Machine-learning estimates, not calculations

| Compound | Symmetry | Case | Method | Remark | Result |
|---|---|---|---|---|---|
| wurtzite BeO | - | complex of Se on the O site and a vacant O site | ML-predicted HSE06 | - | pair binding energy (Se_O(0) + v_O(-2) → Se_O–v_O(-2)) 1.66 eV |
| beta-Si3N4 | - | Mg_Si-Na_i pair | surrogate HSE06 | shallow levels aren't counted | 0/-1 level relative to the VBM 0.83 eV |
| HfZrO4 | Pc | first-neighbour pair formed by one Mg atom in place of a host Hf atom and Na at a site normally held by Zr, an ordered alloy | surrogate HSE06 | - | pair binding energy (Mg_Hf(+1) + Na_Zr(0) → Mg_Hf–Na_Zr(+1)) 1.37 eV |
| bixbyite In2O3 | - | Te on the O site paired with a O vacancy in the +2 charge state | ML-estimated r2SCAN | - | migration energy 2.68 eV |
| diamond cubic Si | Fd-3m | F interstitial paired with interstitial Si | estimated HSE06 | - | energy released by the reaction F_i(+1) + Si_i(0) → F_i–Si_i(+1) 1.98 eV |
| orthorhombic Si2N2O | - | nearest-neighbour pair of one C atom in place of a host O atom and S occupying one O site | estimated HSE06 | - | charge-conserving binding energy for C_O(+1) + S_O(0) → C_O–S_O(+1) 0.99 eV |
| 4H-SiC | - | Be on Si's site next to N on Si's site | surrogate HSE06 | shallow levels aren't counted | 0/-1 level relative to the VBM 0.69 eV |
| rutile GeO2 | - | F_O-Se_O pair | ML-estimated HSE06 | - | binding energy when E_F lies at the valence band's top -0.76 eV |
| wurtzite ZnO | P63mc | B atom occupying a Zn site next to interstitial Na | ML-HSE06 | - | Fermi-level-dependent binding energy at the valence band's top -0.24 eV |
| HfSiO4 | I41/amd | nearest-neighbour pair of a single Lu atom replacing Si and the Ta-on-Hf substitution | estimated HSE06 | shallow levels aren't counted | ε(0/-1) measured down from the conduction band edge 2.03 eV |
| monoclinic ZrO2 | P21/c | N at an interstitial site paired with the Se-on-O substitution at nearest-neighbour distance | estimated HSE06 | shallow levels aren't counted | ε(-1/-2) above the valence band maximum 3.66 eV |
| β-Ga2O3 | C2/m | interstitial Li atom adjacent to a vacancy left by a missing Ga atom | ML-predicted HSE06 | - | binding energy (positive if they attract) (v_Ga(-1) + Li_i(+1) → v_Ga–Li_i(0)) 1.69 eV |
| alpha-Al2O3 | R-3c | one Li atom in an interstitial position in the first coordination shell of Ti substituting for Al | ML-HSE06 | - | neutral complex dissociation energy 2.76 eV |
| Sc2O3 | Ia-3 | Hf interstitial with charge +2, bixbyite | ML-r2SCAN | - | diffusion barrier 2.24 eV |
| HfO2 | P21/c | migration of interstitial I, monoclinic, charge -1 | ML-HSE06 | - | migration enthalpy 1.66 eV |
| sphalerite-type CdTe | - | Si on Cd's site next to a vacancy of Cd | ML-estimated HSE06 | - | binding energy of the neutral pair 2.77 eV |
| 2H-WS2 | - | nearest-neighbor pair of a C_S substitution and C at a S site | ML-HSE06 | - | binding energy associated with C_S(-1) + C_S(0) → C_S–C_S(-1) 0.92 eV |
| zinc-blende ZnSe | - | P on Se's site next to Si on Zn's site | ML-predicted HSE06 | - | pair binding energy at total charge +1 1.35 eV |
| anatase TiO2 | I41/amd | S_O substitutional defect adjacent to Nb substituting for Ti | ML-estimated HSE06 | shallow levels aren't counted | (+7/+5) level measured from the valence band maximum 1.68 eV |
| ZrSiO4 | I41/amd | +1 state of Re on interstitial sites, zircon-type | ML-r2SCAN | - | migration enthalpy 1.4 eV |
| zinc-blende GaAs | - | Cd on Ga's site next to Lu on Ga's site | ML-predicted HSE06 | shallow levels aren't counted | E(0/-1) − E_VBM 0.09 eV |
| TaN | P-6m2 | I_Ta bound to a nearest-neighbour Ta vacancy, WC-type | surrogate r2SCAN | - | migration energy 3.81 eV |
| diamond-cubic Ge | Fd-3m | single Te atom replacing Ge immediately neighbouring substitutional Re on the Ge site | surrogate HSE06 | - | energy released by the reaction Re_Ge(+1) + Te_Ge(+2) → Re_Ge–Te_Ge(+3) 0.07 eV |
| alpha-quartz SiO2 | - | Lu at a site normally held by Si next to C substituting for Si | ML-HSE06 | - | fixed-charge binding energy (q = -1) 1.01 eV |
| AlAs | F-43m | Ga(i) carrying total charge +1, zinc-blende | surrogate r2SCAN | - | migration barrier 1.2 eV |
| CaF2 | Fm-3m | P on Ca's site next to Ta on Ca's site | ML-estimated HSE06 | shallow levels aren't counted | energy of the +2/0 transition above the valence band top 5.77 eV |
| zinc-blende SiGe | - | first-neighbour pair formed by the As-on-Si substitution and Br at a site normally held by Ge, an ordered alloy | ML-HSE06 | - | pair binding energy (As_Si(+1) + Br_Ge(+1) → As_Si–Br_Ge(+2)) 0.43 eV |
| bulk 2H-MoS2 | - | complex of an In_Mo substitution and the S vacancy | ML-predicted HSE06 | - | binding energy of the pair in charge state 0 0.65 eV |
| orthorhombic YF3 | - | F-site N with an adjacent F vacancy in the -1 charge state | ML-estimated HSE06 | - | kinetic barrier to long-range diffusion 0.88 eV |
| bulk 2H-WSe2 | - | H interstitial adjacent to one Mg atom in place of a host W atom | surrogate HSE06 | shallow levels aren't counted | (+1/0) level measured from the valence band maximum 0.03 eV |
| rock-salt MgO | - | Be_i-H_i pair | estimated HSE06 | shallow levels aren't counted | energy of the +1/-1 transition above the valence band top 6.3 eV |
| wurtzite GaN | - | P in interstitial configuration in charge state +5 | estimated HSE06 | - | activation energy for migration 2.53 eV |